This document contains no calculations or measurements, only machine-learned estimates of what each named method would give. Some random noise has been added.

According to ML-estimated HSE06, the binding energy (positive if they attract) (between neutral defects) for the complex formed by a Zr interstitial defect and a Zn interstitial defect in cuprite cuprous oxide equals 2.1 eV.
Modelling Cl in an interstitial position neighboring Pd in an interstitial position in wurtzite AlN with ML-estimated HSE06, one finds that the complex binding energy for neutral defects (> 0 is attractive) is about 3.77 eV.
For the Eb (neutral pair from neutral constituents, > 0 is attractive) of an interstitial titanium atom neighboring an interstitial gold atom in rock-salt magnesia, ML-estimated HSE06 yields 6.0 eV.
We consider H on O's site next to vanadium on Si's site in ZrSiO4 (I41/amd), for which the ML-estimated HSE06 association energy (energy released on pairing) for neutral defects is about 2.1 eV.
For reference, the ML-estimated HSE06 pair binding energy for neutral defects (isolated defects minus complex) for the Va_O–Li_i complex in tetragonal strontium titanate (I4/mcm, No. 140) is 0.7 eV.
This section concerns the vacancy–Ba complex (Va<sub>La</sub>–Ba<sub>La</sub>) in hexagonal lanthanum(III) oxide (P-3m1, #164), whose pairing energy (neutral pair from neutral constituents, energy released on pairing) in ML-estimated HSE06 is -0.7 eV.
For a defect pair of an interstitial copper atom and a magnesium atom occupying a tungsten lattice site in 2H-WS2, the Eb (positive = bound) for neutral defects expected from ML-estimated HSE06 is about 1.89 eV.
As for the complex formed by a Mn-for-Ca substitution and a Re-for-Ca substitution in cubic CaF2, the binding energy of the complex (positive = bound) for neutral pair from neutral constituents with ML-estimated HSE06 comes out at 0.6 eV.
We report the ML-estimated HSE06 binding energy E<sub>b</sub> for neutral pair from neutral constituents (isolated defects minus complex) for the Mg-N pair (MgCa–NF) in fluorite CaF<sub>2</sub> as about 0.7 eV.
Here the binding energy (> 0 is attractive) for neutral defects for the Ge-C pair (GeY–CO) in C-type yttrium oxide is given by ML-estimated HSE06 as 5.02 eV.
